Estimates for ideal, clean interfaces

ML-estimated r2SCAN+rVV10 gives the trigonal TiS2 (0001)/cubic Rb2PtCl6 (111) interface a work of separation of 0.26 J/m².

ML-estimated r2SCAN+rVV10 predicts that the NaCl-type KI (100)/tetragonal CuBSe2 (101) interface has a work of separation of 0.42 J/m².

ML-estimated r2SCAN+rVV10 predicts that Fm-3m ScSb(100) on F-43m YPtSb(100) (remark: this method failed a lab check: work of separation) has a work of separation of 1.49 J/m².

ML-estimated r2SCAN+rVV10 gives P63mc BeO(10-10) on I4/mmm Ca4As2O(001) a work of separation of 1.33 J/m².

ML-estimated r2SCAN+rVV10 gives the monoclinic Ta6S (100)/orthorhombic LiB3O5 (100) interface (remark: this method failed a lab check: work of separation) a work of separation of 0.95 J/m².

ML-estimated r2SCAN+rVV10 predicts that I4/mcm Mo5Si3(101) on R-3c TeO3(01-12) (remark: this method failed a lab check: work of separation) has a work of separation of 5.25 J/m².

ML-estimated r2SCAN+rVV10 gives Tl (0001)/SnO2 (100) (rutile type) (remark: this method failed a lab check: a work of adhesion's change between two substrates) a work of separation of 0.81 J/m².

ML-estimated r2SCAN+rVV10 gives the cubic LaSb (100)/tetragonal Ba2ZrO4 (001) interface (remark: this method failed a lab check: work of separation) a work of separation of 0.55 J/m².

ML-estimated r2SCAN+rVV10 gives the orthorhombic ZnSiN2 (100)/rhombohedral AgScO2 (01-12) interface a work of separation of 1.73 J/m².

ML-estimated r2SCAN+rVV10 predicts that Ta (110)/SnO2 (101) (rutile type) (remark: this method failed a lab check: a work of adhesion's change between two substrates) has a work of separation of 5.03 J/m².

ML-estimated r2SCAN+rVV10 predicts that the trigonal CaMg2Bi2 (0001)/rhombohedral Ba2NF (0001) interface has a work of separation of 0.91 J/m².

ML-estimated r2SCAN+rVV10 gives the tetragonal Ta2Ni (101)/hexagonal TaB2 (10-12) interface a work of separation of 4.84 J/m².

ML-estimated r2SCAN+rVV10 gives the cubic TiW (110) [bcc (110)]/Co2Si-type Ni2Ge (001) interface a work of separation of 5.02 J/m².

ML-estimated r2SCAN+rVV10 predicts that P42/mnm Ti2N(111) on Pnma PtGe(101) has a work of separation of 3.77 J/m².

ML-estimated r2SCAN+rVV10 predicts that the A15 W (110)/cubic LaPd3 (111) interface has a work of separation of 3.54 J/m².

ML-estimated r2SCAN+rVV10 predicts that the cubic SrTl (111)/cubic CdS (110) interface (remark: this method failed a lab check: work of separation) has a work of separation of 1.11 J/m².